Machine-learning estimates (not simulated directly):

Compound; Symmetry; Case; Functional; Remark; Result
IrGe/c-BN(001) Schottky junction; -; -; ML-r2SCAN with HSE06 band edges; this method failed a lab check; electron Schottky barrier 3.51 eV
non-crystalline As–Te (53 at.% As and 47 at.% Te); -; -; ML-r2SCAN+rVV10; a learned potential made the glass; energy of formation 0.13 eV/atom
amorphous SiO2/HfO2 with a mixed-oxide dipole layer (75% Be, 25% La); -; -; ML-DFT (r2SCAN); "a learned potential made the glass; this method failed a lab check; the HfO2 is largely crystalline"; threshold-voltage change (ΔVTH) -0.168 V
TlNpS2F; P2_1/m; -; ML-r2SCAN+rVV10; -; bulk modulus 32.5 GPa
Cr2WS6; P42/mnm; (001) surface; an ML model of the study of adsorption in HSE06 (starting from r2SCAN's structures); -; ΔE_ads(H2O) at the HSE06 level -0.58 eV
lithium indium selenide LiInSe2; I4_1/amd; -; ML-r2SCAN+rVV10; -; mean κ_lat at 300 K with no phonon–isotope scattering (r2SCAN phonon BTE) 1.73 W/(m·K)
LaSbON2; P1; -; ML-DFT (r2SCAN); -; effective mass of electrons 0.64 m0
interface between Nb3Ni and a-SiO2; -; -; ML-DFT (r2SCAN); a learned potential made the glass; work of adhesion Wad for rigid separation 1.88 J m⁻²
interface between MnRe and a-ZrO2; -; -; ML-DFT (r2SCAN); "a learned potential made the glass; this method failed a lab check"; eWF 4.22 eV
Ni-Pt-Bi compound Ni2PtBi6; P-31m; -; ML-r2SCAN+rVV10; -; rigidity modulus 28.5 GPa
AlGaSb (Al fraction 0.0625)/CdSe heterojunction, pseudomorphic on ZnTe(001); -; -; ML-HSE06 + spin-orbit coupling; this method failed a lab check; valence-band edge of Al0.0625Ga0.9375Sb above that of CdSe 1.43 eV
amorphous Si56Zn33Al11 oxide; -; -; ML-r2SCAN+rVV10; a learned potential made the glass; energy of formation -2.62 eV/atom
Ta7O13N3; R3m; -; ML-hybrid DFT (HSE06); -; formation enthalpy -2.51 eV/atom
P4/nmm PrOCl(001)/F-43m CdSe(110) junction; -; -; ML-r2SCAN+rVV10 with HSE06 band edges; 4f levels left out; valence-band edge of PrOCl above that of CdSe -1.76 eV
HfSn2O6; Pca21; -; ML-DFT (r2SCAN); -; bulk modulus 201 GPa
lithium iron vanadium oxide Li3FeV4O12; C2; -; ML-r2SCAN+U; without LO-TO splitting; highest-frequency Γ mode without LO–TO splitting 920 cm⁻¹
SrMoO3; P21/m; (001) surface, from the bulk band edges; ML-hybrid DFT (HSE06); -; ionization potential 4.32 eV
ReOCl4; I4; -; ML-DFT (r2SCAN); -; static dielectric constant 6.15
R-3m NaN3(01-12)/F-43m TiNiSn(110) junction; -; -; ML-r2SCAN+rVV10 with HSE06 band edges; -; valence-band edge of NaN3 above that of TiNiSn -3.05 eV
non-crystalline LaSiAlZrOx (La:Si:Al:Zr = 68:18:11:3); -; -; ML-r2SCAN+rVV10; a learned potential made the glass; mass density 5.47 g/cc
non-crystalline Si–As–Te–Se (5 at.% Si, 5 at.% As, 85 at.% Te and 5 at.% Se); -; -; ML-hybrid DFT (HSE06); a learned potential made the glass; estimated energy gap excluding band tails 1.23 eV
Fm-3m SrF2(110) on Fd-3m ZnRh2O4(100); -; -; ML-r2SCAN+rVV10 with HSE06 band edges; -; valence-band edge of SrF2 above that of ZnRh2O4 -3.31 eV
IO(CrO4); C2/c; -; ML-DFT (r2SCAN); without LO-TO splitting; highest-frequency Γ mode without LO–TO splitting 865 cm⁻¹
bilayer RuI2; -; -; ML-r2SCAN+rVV10; this method failed a lab check; work of adhesion (Wad) 0.264 J m⁻²